Estimates for ideal, clean interfaces

{"compound": "Pm-3m LaSn3(111) on Fd-3m Si(111)", "method": "surrogate r2SCAN+rVV10", "remark": "this method failed a lab check: work of separation", "work of separation [J m-2]": 2.22}
{"compound": "La2GeI2(0001)/Cu2SiSe3(010)", "method": "surrogate r2SCAN+rVV10", "work of separation [J m-2]": 0.2}
{"compound": "Ru(10-10)/Cr3C2(001)", "method": "surrogate r2SCAN+rVV10", "work of separation [J m-2]": 5.75}
{"compound": "I4/mmm TiGa3(001) on R-3m RbHoSe2(10-14)", "method": "surrogate r2SCAN+rVV10", "remark": "this method failed a lab check: work of separation", "work of separation [J m-2]": 0.87}
{"compound": "AlSb(100)/MgF2(100)", "method": "surrogate r2SCAN+rVV10", "work of separation [J m-2]": 0.38}
{"compound": "I-42d CuPN2(101) on F-43m AlSb(100)", "method": "surrogate r2SCAN+rVV10", "work of separation [J m-2]": 2.34}
{"compound": "P4/mbm Nb3B2(110) on P63/mmc Er(0001)", "method": "surrogate r2SCAN+rVV10", "work of separation [J m-2]": 3.89}
{"compound": "P63/mcm Ta5N6(0001) on R-3c Ga2O3(10-11)", "method": "surrogate r2SCAN+rVV10", "remark": "this method failed a lab check: work of separation", "work of separation [J m-2]": 3.41}
{"compound": "TaSi2(0001)/monoclinic MoO2(10-1)", "method": "surrogate r2SCAN+rVV10", "work of separation [J m-2]": 2.35}
{"compound": "TiO2(110) [P42/mnm]/CsAu(110)", "method": "surrogate r2SCAN+rVV10", "work of separation [J m-2]": 0.46}
{"compound": "LiPd(10-10)/LaOF(001)", "method": "surrogate r2SCAN+rVV10", "remark": "this method failed a lab check: work of separation", "work of separation [J m-2]": 1.1}
{"compound": "In(110)/RuGa2(001)", "method": "surrogate r2SCAN+rVV10", "remark": "this method failed a lab check: work of separation", "work of separation [J m-2]": 1.99}